Estimates for ideal, clean interfaces

anti-anatase-type Mo2N (100)–Ce (001) interface by ML-estimated r2SCAN+rVV10 (remark: this method has passed no lab check, and failed one on pairs that react) → reversible work per unit area to separate the interface into two free surfaces 3.24 J m-2
Im-3m Mo (110)/Fm-3m RbCl (100) stack by ML-estimated r2SCAN+rVV10 (remark: this method failed a lab check: work of separation) → work per unit area to separate the interface into two free surfaces 0.32 J m-2
I4mm BaSrTi2O6(110) [perovskite (100)] on Fm-3m Rb2Se(110) by ML-estimated r2SCAN+rVV10 → work per unit area to separate the interface into two free surfaces 0.56 J m-2
P4/mmm TiAlN2 (001) [rock salt (100)]/F-43m InP (110) stack by ML-estimated r2SCAN+rVV10 (remark: this method failed a lab check: work of separation) → work per unit area to separate the interface into two free surfaces 1.29 J m-2
P4/nmm Ta2Se(001) on Pm-3m NbRh3(100) by ML-estimated r2SCAN+rVV10 → work per unit area to separate the interface into two free surfaces 1.75 J m-2
R-3m RbTmO2(0001) on Pbcm TlF(001) by ML-estimated r2SCAN+rVV10 → work per unit area to separate the interface into two free surfaces 0.31 J m-2
P-3m1 Ta2C (0001)/C2/m Nb6C5 (110) stack by ML-estimated r2SCAN+rVV10 → work per unit area to separate the interface into two free surfaces 4.4 J m-2
I-42m Cu2HgSiTe4 (001)/I213 Hg3S2Cl2 (100) stack by ML-estimated r2SCAN+rVV10 → work per unit area to separate the interface into two free surfaces 0.53 J m-2